Estimates for ideal, clean interfaces

## tetragonal Nb4O5(201)/hexagonal YB2(10-10) interface
ML-estimated r2SCAN+rVV10 results
work of separation: 3.33 J/m²

## bct In(101)/orthorhombic TiGe2(010) interface
ML-estimated r2SCAN+rVV10 results
work of separation: 1.39 J/m²

## cubic ZrIr3(111)/orthorhombic Cu3Sn(100) interface
ML-estimated r2SCAN+rVV10 results
work of separation: 3.85 J/m²

## Zn(0001) in contact with NbN(110)
ML-estimated r2SCAN+rVV10 results
remark: this method has passed no lab check, and failed one on pairs that react
work of separation: 2.21 J/m²